Predictions of a model fitted to DFT for possibly hypothetical materials (not calculations)

Compound	Symmetry	System	Functional	Remark	Result
amorphous (ZrO2)0.629(MgO)0.186(HfO2)0.155(Ta2O5)0.031	-	-	ML-r2SCAN with HSE06's shift	a learned potential made the glass; this method failed a lab check	estimated Eg (Tauc) 5.13 eV
Y3Pt7Ru2	#166	-	ML-r²SCAN	-	modulus of elasticity in shear 74 GPa
Ba2PbUO6	#148	neutral missing oxygen atom (v_O), O-rich limit	ML-r²SCAN	-	defect formation enthalpy ΔHf 4.63 eV
Fr2CdTe2	#72	-	ML-r2SCAN+rVV10	without LO-TO splitting	top zone-centre optical mode 150 cm^-1
Zr26MoO54	Fm-3m	-	ML-r²SCAN	-	orientation-averaged linear expansion coefficient α(300 K) 8.5 ppm/K
Ca16Ga7Ag16Sn	C2/m	-	ML-r²SCAN	-	ωp 2.46 eV
Pb2FeNbO6	#107	-	ML-r2SCAN+U	-	mh 0.72 m₀
KScZrO4	#59	-	ML-r²SCAN	-	modulus of elasticity in shear 42.8 GPa
tetragonal Mo5Ge3 (100)/tetragonal Ba2OTe (001) stack	-	-	ML-r2SCAN+rVV10 with HSE06 band edges	this method failed a lab check	Ec − EF at the interface 0.53 eV
BaPt(0001) surface	#166	-	an ML model of the study of adsorption in HSE06+D4 (starting from r2SCAN's structures)	-	ΔE_ads(CO) at the HSE06-D4 level -0.66 eV
Na2ZnTiS4	#4	-	ML-r²SCAN	-	low-frequency dielectric constant 8.8
Ni4FeRu3	Pmmm	-	ML-r²SCAN	-	bulk modulus K 240 GPa
PdSeS in bilayer form	-	-	ML-r2SCAN+rVV10	this method failed a lab check	work of separation 0.413 J m-2
CsTmZrSe4(01-1) surface	#2	from the bulk band edges	ML-r2SCAN+rVV10	4f levels left out	ionization potential (IP) 4.55 eV
Ta2Pd2C(10-10) surface	#194	-	ML-r2SCAN+rVV10	-	work function 4.55 eV
SrZnOSe	#160	-	ML-r²SCAN	-	estimated Eg 2.53 eV
bilayer LiNH3Cl	-	-	ML-r2SCAN+rVV10	this method failed a lab check	work of separation 0.358 J m-2
1L-h-BN/NbS2	-	-	ML-r2SCAN+rVV10 with HSE06 band edges	this method failed a lab check	Ec − EF at the interface 3.93 eV
CdPt on an a-ZrO2 substrate	-	-	ML-r²SCAN	a learned potential made the glass	unrelaxed W_sep 1.10 J m-2
YMgW3N5	#12	-	ML-GGA-PBEsol	-	estimated Eg 0.00 eV
CrAl2Nb	P42/mmc	(112) surface	ML-r²SCAN	-	work function 4.25 eV
Rb3InBr6	#15	-	ML-r2SCAN+rVV10	-	mh 7.4 m₀
amorphous (Ta2O5)0.47(Bi2O3)0.37(La2O3)0.16	-	-	ML-r2SCAN with HSE06's shift	a learned potential made the glass; this method failed a lab check	estimated Eg (Tauc) 4.05 eV
Ce2Co15Au2	R-3m	-	ML-r²SCAN	-	ωp 3.02 eV
amorphous (SiO2)0.561(La2O3)0.237(Al2O3)0.201	-	-	ML-r²SCAN	a learned potential made the glass	estimated E_gap (incl. tail states) 4.42 eV
Co2HgGeS4	#121	germanium antisite on the cobalt site (Ge_Co)	ML-r2SCAN with HSE06 band edges	further charges may be stable	(+/0) donor level above the valence band 1.05 eV
amorphous Ge43Se29S28 (at.%)	-	-	ML-r2SCAN with HSE06's shift	a learned potential made the glass; this method failed a lab check	estimated Eg (Tauc) 1.31 eV
perovskite CaSnO3 (010)/hexagonal ZnO (10-10) interface	-	-	ML-r2SCAN+rVV10 with HSE06 band edges	-	barrier height for holes going from CaSnO3 to ZnO -0.73 eV
Co(0001) on BaO(110) (rock salt structure)	-	-	ML-r2SCAN+rVV10 with HSE06 band edges	-	Ec − EF at the interface 0.49 eV
RbTl4As4	P-3m1	-	ML-r²SCAN	-	estimated Eg 0.00 eV
LaPd9Cu3(133) surface	#12	-	ML-r²SCAN	-	work function 4.48 eV
GaAsO4	#109	-	ML-r2SCAN+U and HSE06	-	electronic contribution to the dielectric constant 3.99